Estimates for ideal, clean interfaces

ML-r2SCAN+rVV10 run on Ca(111) on MgSiN2(100) (β-NaFeO2 structure) (remark: this method failed its lab check) finished: W_sep = 2 J m-2
ML-r2SCAN+rVV10 run on Ti5Se4 (100) (I4/m) on a HfC (100) (Fm-3m) substrate finished: W_sep = 0.9 J m-2
ML-r2SCAN+rVV10 run on Cd (10-11) (P63/mmc) on a TbHg (100) (Pm-3m) substrate finished: W_sep = 2.2 J m-2
ML-r2SCAN+rVV10 run on Mo (110) bonded to Ta2O5 (110) (remark: this method failed a lab check: a work of adhesion's change between two substrates) finished: W_sep = 1.7 J m-2
ML-r2SCAN+rVV10 run on Cmcm Pd3S(001) on P21/c Co2Al9(001) finished: W_sep = 3.7 J m-2
ML-r2SCAN+rVV10 run on TiAl (101) (P4/mmm) on a Pd4S (100) (P-421c) substrate finished: W_sep = 4.7 J m-2
ML-r2SCAN+rVV10 run on ThSe2 (101) (Pnma) on an Ag2MoO4 (111) (Fd-3m) substrate finished: W_sep = 1 J m-2
ML-r2SCAN+rVV10 run on Al3Sc (111) bonded to LaAlO3 (10−10) (remark: this method failed a lab check: a work of adhesion's change between two substrates) finished: W_sep = 1.3 J m-2
ML-r2SCAN+rVV10 run on Cu3Al (001) (Pmmn) on a CaMoO4 (101) (I41/a) substrate (remark: this method failed a lab check: work of separation) finished: W_sep = 0.9 J m-2
ML-r2SCAN+rVV10 run on YNi2 (111) (Fd-3m) on a Dy (0001) (P63/mmc) substrate finished: W_sep = 2.8 J m-2
ML-r2SCAN+rVV10 run on Pcca BiGaO3(010) on I-4 ZnGa2S4(100) finished: W_sep = 0.3 J m-2
ML-r2SCAN+rVV10 run on NdTe (100) (Fm-3m) on an Ag (110) (Fm-3m) substrate finished: W_sep = 1.2 J m-2
ML-r2SCAN+rVV10 run on LaS (100) (Fm-3m) on a CuAu3 (111) (Pm-3m) substrate finished: W_sep = 1.9 J m-2
ML-r2SCAN+rVV10 run on I4/mmm Hf3Te2(001) on Pm-3m TmTl(100) finished: W_sep = 1.7 J m-2
ML-r2SCAN+rVV10 run on IrGe4 (10-10) (P3121) on a HfTe3 (001) (P21/m) substrate finished: W_sep = 0.9 J m-2
ML-r2SCAN+rVV10 run on Pd2Si (0001) (P-62m) on a LaRh (001) (Cmcm) substrate finished: W_sep = 2.8 J m-2
ML-r2SCAN+rVV10 run on Al (111) bonded to diamond-type C (110) (remark: this method failed its lab check) finished: W_sep = 3.5 J m-2
ML-r2SCAN+rVV10 run on PaN (100) (Fm-3m) on a ScNi2 (100) (Fd-3m) substrate finished: W_sep = 3.4 J m-2
ML-r2SCAN+rVV10 run on YZn (110) (Pm-3m) on a CsBr (100) (Pm-3m) substrate (remark: this method failed a lab check: work of separation) finished: W_sep = 0.5 J m-2
ML-r2SCAN+rVV10 run on Cu2GeTe3 (010) (Imm2) on a TaS2 (0001) (P63/mmc) substrate finished: W_sep = 0.4 J m-2
ML-r2SCAN+rVV10 run on P63/mmc Ti(10-11) on Fm-3m Pb(110) finished: W_sep = 2.3 J m-2
ML-r2SCAN+rVV10 run on P-62m Pt2Ge(10-10) on P63/mmc Cd(0001) finished: W_sep = 2.1 J m-2
ML-r2SCAN+rVV10 run on LaPb3 (111) (Pm-3m) on a Ti (0001) (P63/mmc) substrate finished: W_sep = 2.6 J m-2
ML-r2SCAN+rVV10 run on Ir3Ge7 (100) (Im-3m) on a BaTiO3 (100) (Amm2) substrate (remark: this method failed a lab check: work of separation) finished: W_sep = 1.1 J m-2
ML-r2SCAN+rVV10 run on LaCuOS (102) (P4/nmm) on a KMgF3 (100) (Pm-3m) substrate finished: W_sep = 0.9 J m-2
ML-r2SCAN+rVV10 run on P4/mmm TiAlN2(001) [rock salt (100)] on Pnma Ba3GeO(010) (remark: this method failed a lab check: work of separation) finished: W_sep = 0.8 J m-2
ML-r2SCAN+rVV10 run on Ti5Si3 (10-10) (P63/mcm) on a TiSi2 (021) (Cmcm) substrate finished: W_sep = 3.5 J m-2
ML-r2SCAN+rVV10 run on Mo2N (001) (I41/amd) on a KLaS2 (10-11) (R-3m) substrate (remark: this method failed a lab check: work of separation) finished: W_sep = 1.1 J m-2
ML-r2SCAN+rVV10 run on La (0001) (P63/mmc) on a Zr3AlN (001) (Cmcm) substrate finished: W_sep = 2.2 J m-2
ML-r2SCAN+rVV10 run on GaSb (110) (F-43m) on a Si (110) (Fd-3m) substrate finished: W_sep = 1.6 J m-2
ML-r2SCAN+rVV10 run on SrN6 (001) (Fddd) on a BaPdS2 (110) (Cmcm) substrate finished: W_sep = 0.4 J m-2
ML-r2SCAN+rVV10 run on Y5Ge3 (10-10) (P63/mcm) on a Ta2C (0001) (P-3m1) substrate finished: W_sep = 3.7 J m-2